Machine-learning estimates, not calculations

| compound | space group | case | method | migration barrier [eV] |
|---|---|---|---|---|
| zircon-type HfSiO4 | - | diffusion of interstitial manganese, q=+2 | ML-estimated DFT (r2SCAN) | 0.45 |
| SiC | F-43m | Cd migration by the vacancy mechanism, 3C, on C's site, paired with a vacancy of C, charge -2 | ML-estimated hybrid DFT (HSE06) | 5.14 |
| θ-Al2O3 | - | diffusion of interstitial carbon, q=0 | ML-predicted DFT (r2SCAN) | 1.55 |
| GaSb | F-43m | Hf migration by the vacancy mechanism, zinc-blende, on Ga's site, paired with a vacancy of Ga, charge +4 | ML-estimated DFT (r2SCAN) | 1.85 |
| zinc-blende BN | - | diffusion of interstitial niobium, q=+2 | surrogate DFT (r2SCAN) | 1.94 |
| orthorhombic Si2N2O | - | diffusion of interstitial gold, q=0 | estimated DFT (r2SCAN) | 0.51 |
| ZrO2 | P21/c | S migration by the interstitial mechanism, monoclinic, charge 0 | ML-estimated DFT (r2SCAN) | 1.75 |
| zinc-blende ZnSe | - | diffusion of interstitial carbon, q=0 | surrogate DFT (r2SCAN) | 1.03 |
| anatase TiO2 | - | diffusion of interstitial vanadium, q=+2 | ML-DFT (r2SCAN) | 1.16 |
| SnO | P4/nmm | vanadium migration by the interstitial mechanism, tetragonal, charge +2 | ML-DFT (r2SCAN) | 0.92 |
| bulk 2H-WSe2 | - | diffusion of interstitial iodine, q=-1 | ML-estimated DFT (r2SCAN) | 1.3 |
| garnet Y3Al5O12 | - | diffusion of interstitial germanium, q=+4 | surrogate hybrid DFT (HSE06) | 1.3 |